Machine-learning estimates, not calculations

Task: estimate the ML-DFT-HSE06 result for the (Li_Hf–Ga_Zr) defect complex in ordered Hf0.5Zr0.5O2 (space group Pc) (alloy with ordered site occupancy).
Answer: pair binding energy (energy cost of separating the pair) for Fermi level at the host's own trapped hole's level 0.63 eV

Task: estimate the ML-estimated DFT-HSE06 result for the (Si_O–Ge_In) defect complex in c-indium sesquioxide.
Answer: pair binding energy (energy cost of separating the pair) for (Ge_In–Si_O)^+1 formed from Ge_In^+1 + Si_O^0 1.25 eV

Task: estimate the surrogate DFT-HSE06 result for the (Mg_Sn–Be_Sn) defect complex in cassiterite (stannic oxide).
Answer: pair binding energy (energy cost of separating the pair) for (Be_Sn–Mg_Sn)^+1 formed from Be_Sn^+1 + Mg_Sn^0 1.44 eV

Q: What does ML-predicted DFT-HSE06 give for the (Co_i–Sr_B) defect complex in hexagonal boron nitride?
A: The pair binding energy (energy cost of separating the pair) for (Sr_B–Co_i)^0 formed from Sr_B^-1 + Co_i^+1 is 2.55 eV.

Task: estimate the ML-predicted DFT-HSE06 result for the (Sr_C–P_Si) defect complex in 4H-silicon carbide.
Answer: pair binding energy (energy cost of separating the pair) for neutral defects 3.13 eV

Task: estimate the ML-estimated DFT-HSE06 result for the (Ta_Al–Mn_Al) defect complex in aluminum nitride.
Answer: pair binding energy (energy cost of separating the pair) for neutral defects 3.08 eV

Task: estimate the estimated DFT-HSE06 result for the (N_O–Lu_Hf) defect complex in polar orthorhombic hafnium dioxide (space group Pca2_1).
Answer: pair binding energy (energy cost of separating the pair) for (Lu_Hf–N_O)^-2 formed from Lu_Hf^-1 + N_O^-1 -0.39 eV

Task: estimate the ML-predicted DFT-HSE06 result for the (W_Zr–Ti_Zr) defect complex in monoclinic zirconium oxide.
Answer: pair binding energy (energy cost of separating the pair) for (Ti_Zr–W_Zr)^+2 formed from Ti_Zr^0 + W_Zr^+2 0.25 eV

Task: estimate the ML-DFT-HSE06 result for the (N_i–Al_Ga) defect complex in β-gallia.
Answer: pair binding energy (energy cost of separating the pair) for Fermi level at the host's own trapped hole's level 0.05 eV

Task: estimate the ML-estimated DFT-HSE06 result for Li on Si's site next to Mn on Si's site in Si2N2O (space group Cmc21).
Answer: pair binding energy (energy cost of separating the pair) for neutral defects 1.6 eV

Task: estimate the ML-DFT-HSE06 result for interstitial C next to interstitial Li in C (space group Fd-3m).
Answer: pair binding energy (energy cost of separating the pair) for Fermi level at the valence band maximum 1.04 eV

Q: What does ML-estimated DFT-HSE06 give for Mg on Ga's site next to interstitial H in wurtzite GaN (space group P63mc)?
A: The pair binding energy (energy cost of separating the pair) for (Mg_Ga–H_i)^0 formed from Mg_Ga^-1 + H_i^+1 is 1.12 eV.